## amorphous Hf82As7B6Y5 oxide
ML-r2SCAN+rVV10 results
remark: a learned potential made the glass
modulus of elasticity: 137 GPa

## aluminum silicon hafnium oxynitride glass (Si/(Al+Si+Hf) = 0.22, Hf/(Al+Si+Hf) = 0.07, N/(N+O) = 0.42)
ML-r2SCAN+rVV10 results
remark: a learned potential made the glass
modulus of elasticity: 182 GPa

## Si0.5Ti0.5O2 glass
ML-r2SCAN+rVV10 results
remark: a learned potential made the glass
modulus of elasticity: 72 GPa

## amorphous Fe48Li41Hf11 oxide
ML-r2SCAN+rVV10 results
remark: a learned potential made the glass
modulus of elasticity: 95 GPa

## Sn0.71In0.23Si0.06O1.89 glass
ML-r2SCAN+rVV10 results
remark: a learned potential made the glass
modulus of elasticity: 120 GPa

## In0.44Sn0.35W0.21O1.99 glass
ML-r2SCAN+rVV10 results
remark: a learned potential made the glass
modulus of elasticity: 97 GPa

## Al0.7Ge0.16B0.09Si0.05O1.6 glass
ML-r2SCAN+rVV10 results
remark: a learned potential made the glass
modulus of elasticity: 132 GPa

## S0.51Ga0.49 glass
ML-r2SCAN+rVV10 results
remark: a learned potential made the glass
modulus of elasticity: 52.6 GPa

## Fe0.39Te0.35Ge0.18Ga0.08 glass
ML-r2SCAN+rVV10 results
remark: a learned potential made the glass
modulus of elasticity: 44.5 GPa

## Si-N glass (43 at.% N, balance Si, density 2.742 g/cm³)
ML-r2SCAN+rVV10 results
remark: a learned potential made the glass
modulus of elasticity: 198 GPa

## amorphous Ge13S56Te31
ML-r2SCAN+rVV10 results
remark: a learned potential made the glass
modulus of elasticity: 15.7 GPa

## amorphous Co31Al30Sn28Zr11 oxide
ML-r2SCAN+rVV10 results
remark: a learned potential made the glass
modulus of elasticity: 132 GPa

## amorphous Al55Hf20Y17Sr8 oxide
ML-r2SCAN+rVV10 results
remark: a learned potential made the glass
modulus of elasticity: 126 GPa

## amorphous Mo38Al34Zn28 oxide
ML-r2SCAN+rVV10 results
remark: a learned potential made the glass
modulus of elasticity: 74 GPa

## In0.51Sn0.27Zn0.22Ox glass
ML-r2SCAN+rVV10 results
remark: a learned potential made the glass
modulus of elasticity: 111 GPa

## Te0.48Ta0.33As0.19 glass
ML-r2SCAN+rVV10 results
remark: a learned potential made the glass
modulus of elasticity: 40.0 GPa

## non-crystalline Co0.59Nb0.35Sc0.06
ML-r²SCAN results
remark: a learned potential made the glass; the modulus is about 15% above a fully relaxed glass's
modulus of elasticity: 133 GPa

## Se0.53Sn0.29Si0.18 glass
ML-r2SCAN+rVV10 results
remark: a learned potential made the glass
modulus of elasticity: 20.9 GPa

## Ti0.62Al0.3La0.08O1.81 glass
ML-r2SCAN+rVV10 results
remark: a learned potential made the glass
modulus of elasticity: 128 GPa

## Se0.66Ge0.25Te0.09 glass
ML-r2SCAN+rVV10 results
remark: a learned potential made the glass
modulus of elasticity: 14.0 GPa

## Al0.51La0.28Si0.21O1.6 glass
ML-r2SCAN+rVV10 results
remark: a learned potential made the glass
modulus of elasticity: 95 GPa

## Al0.46Hf0.32La0.22O1.66 glass
ML-r2SCAN+rVV10 results
remark: a learned potential made the glass
modulus of elasticity: 122 GPa

## hafnium aluminum silicon oxynitride glass (Al/(Hf+Al+Si) = 0.1, Si/(Hf+Al+Si) = 0.06, N/(N+O) = 0.33)
ML-r2SCAN+rVV10 results
remark: a learned potential made the glass
modulus of elasticity: 162 GPa

## Hf0.84Ta0.16O2.08 glass
ML-r2SCAN+rVV10 results
remark: a learned potential made the glass
modulus of elasticity: 144 GPa